Within ML-r2SCAN, La3Zr4Si13 (space group Pm-3n) is found to have an interband ε2 (0.75 eV) of 59. ScPdAl3 (space group No. 62) was studied in ML-r2SCAN, where its interband ε2 (0.75 eV) equals 44.2. La2YZrB4 (space group P2/m) was studied in ML-r2SCAN, where its interband ε2 (0.75 eV) equals 34.3. Within ML-r2SCAN, TaMgP2 (space group No. 62) is found to have an interband ε2 (0.75 eV) of 21.5.